Estimates for ideal, clean interfaces

Crystal	Functional	Remark	Work of separation [J/m²]
Re(101̄1) deposited on Ag(110)	estimated r²SCAN+rVV10	-	3
Cmce P(010) on Fm-3m PbTe(110)	estimated r²SCAN+rVV10	-	0.4
Im-3m Nb(110) on I41/amd LuPO4(110)	estimated r²SCAN+rVV10	this method failed a lab check: work of separation	1.3
W₅Si₃(110) deposited on BeS(110)	estimated r²SCAN+rVV10	this method failed a lab check: work of separation	1.3
Ag₃Sn(100) deposited on CoB(001)	estimated r²SCAN+rVV10	-	2.7
Sr(111)/rutile-structured GeO₂(101) interface	estimated r²SCAN+rVV10	this method failed a lab check: a work of adhesion's change between two substrates	3.6
V₈N(100) deposited on Zn₂SnO₄(001) [spinel (100)]	estimated r²SCAN+rVV10	this method failed a lab check: work of separation	3.1
Sc₃InN(110) deposited on Sr₄As₂O(001)	estimated r²SCAN+rVV10	this method failed a lab check: work of separation	1.3
Li(110) deposited on VNi₃(101)	estimated r²SCAN+rVV10	-	2.7
Ni₃Sn₄(001) deposited on CaTi₂O₄(010)	estimated r²SCAN+rVV10	-	1.6
SrTl(111) deposited on Mg(0001)	estimated r²SCAN+rVV10	-	1.3
SbI₃(011̄2) deposited on RbI(110)	estimated r²SCAN+rVV10	-	0.2
I4/mcm CoSn2(100) on Pnma Cr3C2(101)	estimated r²SCAN+rVV10	-	2.5
CuPd(110) on TiSi(001) (FeB structure)	estimated r²SCAN+rVV10	this method has passed no lab check, and failed one on pairs that react	3.7
NbB(010) deposited on SrH₂(011)	estimated r²SCAN+rVV10	this method failed a lab check: work of separation	1.9
Ti₂AlC(0001) deposited on ferroelectric orthorhombic HfO₂(100)	estimated r²SCAN+rVV10	this method failed a lab check: work of separation	2.8
YAg(110) deposited on Ni₃P(110)	estimated r²SCAN+rVV10	-	2.9
Imma BaPbO3(100) on Fm-3m MgO(100)	estimated r²SCAN+rVV10	-	0.9
Al(111) deposited on RbH(110)	estimated r²SCAN+rVV10	this method failed a lab check: work of separation	0.6
PtIn₂(110) deposited on CaPtO₃(110)	estimated r²SCAN+rVV10	this method failed a lab check: work of separation	2.4
Pt(001)/HfSi₂(101) interface	estimated r²SCAN+rVV10	this method has passed no lab check, and failed one on pairs that react	4.9
P4/mcc TaTe4(100) on C2/m Nb2Se(001)	estimated r²SCAN+rVV10	-	0.7
PrHg(110) deposited on InSb(110)	estimated r²SCAN+rVV10	this method failed a lab check: work of separation	1.4
Al(111) deposited on Lu₂Sn₂O₇(110)	estimated r²SCAN+rVV10	this method failed a lab check: work of separation	1.5
MoC(101̄1) deposited on Pd(100)	estimated r²SCAN+rVV10	-	4.4
PtSb(101̄0) deposited on BiOI(001)	estimated r²SCAN+rVV10	this method failed a lab check: work of separation	0.3
Fm-3m Ir(110) on I4/mcm Fe2B(101)	estimated r²SCAN+rVV10	-	4.7
P21/c Co2Al9(101) on P63/mmc WB2(0001)	estimated r²SCAN+rVV10	-	4.7
F-43m CdTe(100) on R-3 Y6WO12(01-12)	estimated r²SCAN+rVV10	-	0.8
Na(110)/KMgF₃(110) interface	estimated r²SCAN+rVV10	this method failed a lab check: a work of adhesion's change between two substrates	0.4
LaCuOS(101) deposited on CaIn₂P₂(101̄2)	estimated r²SCAN+rVV10	-	1.5
I4/m Ba2CaWO6(001) on Fm-3m CsF(100)	estimated r²SCAN+rVV10	-	1.3